Surrogate-model predictions

Crystal  Symmetry  System  Method  Remark  Result
zircon-type hafnium silicate  -  Cu interstitial defect neighboring O-site N  ML-DFT-HSE06  shallow levels aren't counted  transition level above valence band (+2/+1) 1.5 eV
InGaZnO4  P2/m  Ca on Ga's site next to Ge on In's site, an ordered alloy  estimated DFT-HSE06  -  binding energy (positive if they attract) (Ca_Ga(-1) + Ge_In(+1) → Ca_Ga–Ge_In(0)) 0.49 eV
germanium  -  substitutional Hf dopant neighboring a substitutional C dopant  surrogate DFT-HSE06  -  binding energy (positive if they attract) (C_Ge(0) + Hf_Ge(0) → C_Ge–Hf_Ge(0)) 0.63 eV
bixbyite indium(III) oxide  Ia-3, #206  vacancy-mediated C diffusion on the O sublattice, neutral charge state  ML-DFT-HSE06  -  migration barrier 1.94 eV
SiC  P63mc  Au migration by the vacancy mechanism, 4H, on Si's site, paired with a vacancy of Si, charge -2  ML-predicted DFT-r2SCAN  -  migration barrier 3.43 eV
wurtzite BeO  P63mc  K on Be's site next to interstitial K  ML-DFT-HSE06  shallow levels aren't counted  transition level above valence band (+1/0) 1.42 eV
ferroelectric orthorhombic hafnia  -  Ni interstitial defect neighboring Hf-site Y  estimated DFT-HSE06  -  binding energy (positive if they attract) (Fermi level at the conduction band's bottom) 0.06 eV
InP  F-43m  H migration by the interstitial mechanism, zinc-blende, charge -1  ML-DFT-r2SCAN  -  migration barrier 1.12 eV
WS2  P63/mmc  As migration by the interstitial mechanism, bulk 2H, charge -1  surrogate DFT-r2SCAN  -  migration barrier 0.99 eV
hexagonal lanthana  P-3m1, #164  C interstitial defect neighboring La-site Nb  surrogate DFT-HSE06  -  binding energy (positive if they attract) (Nb_La(-2) + C_i(-2) → Nb_La–C_i(-4)) 0.98 eV
beta-Ga2O3  C2/m  Zn on Ga's site next to interstitial O  ML-predicted DFT-HSE06  shallow levels aren't counted  transition level above valence band (0/-1) 2.09 eV
aluminum nitride  -  Ge interstitial migration, 2+ charge state  surrogate DFT-r2SCAN  -  migration barrier 1.13 eV
beta-silicon nitride  -  Mn interstitial defect neighboring a Mn interstitial defect  ML-estimated DFT-HSE06  -  binding energy (positive if they attract) (Mn_i(0) + Mn_i(0) → Mn_i–Mn_i(0)) 1.03 eV
alpha-quartz silica  -  Cu interstitial defect neighboring Si-site Fe  ML-DFT-HSE06  -  binding energy (positive if they attract) (between neutral defects) 5.8 eV
cadmium telluride  -  Te-site Br neighboring Te-site Br  ML-estimated DFT-HSE06  -  binding energy (positive if they attract) (Fermi level at the valence band's top) -0.14 eV
wurtzite ZnO  P63mc  Ga on O's site next to Ga on Zn's site  estimated DFT-HSE06  -  binding energy (positive if they attract) (Ga_O(+1) + Ga_Zn(+1) → Ga_O–Ga_Zn(+2)) -0.24 eV
zinc-blende GaAs  F-43m  As on Ga's site next to Ti on Ga's site  estimated DFT-HSE06  -  binding energy (positive if they attract) (between neutral defects) 0.21 eV
2H-molybdenum disulphide  P63/mmc, #194  Li interstitial defect neighboring S-site C  ML-predicted DFT-HSE06  -  binding energy (positive if they attract) (C_S(0) + Li_i(+1) → C_S–Li_i(+1)) 0.37 eV
α-quartz germania  -  O-site N neighboring Ge-site Mg  surrogate DFT-HSE06  shallow levels aren't counted  transition level above valence band (-2/-3) 5.42 eV
gallium nitride  -  Ga-site Hf neighboring Ga-site Fe  surrogate DFT-HSE06  shallow levels aren't counted  transition level above valence band (+1/0) 2.14 eV
theta-aluminum oxide  -  Na interstitial defect neighboring O-site F  ML-estimated DFT-HSE06  -  binding energy (positive if they attract) (Fermi level at mid-gap) -0.52 eV
zinc-blende SiGe  F-43m  vacancy of Ge next to interstitial Mn, an ordered alloy  ML-estimated DFT-HSE06  -  binding energy (positive if they attract) (v_Ge(-2) + Mn_i(0) → v_Ge–Mn_i(-2)) 2.7 eV
YF3  Pnma  S migration by the interstitial mechanism, orthorhombic, charge 0  ML-predicted DFT-r2SCAN  -  migration barrier 0.64 eV
ZrSiO4  I41/amd  C on Zr's site next to N on O's site  ML-DFT-HSE06  shallow levels aren't counted  transition level above valence band (-1/-3) 5.15 eV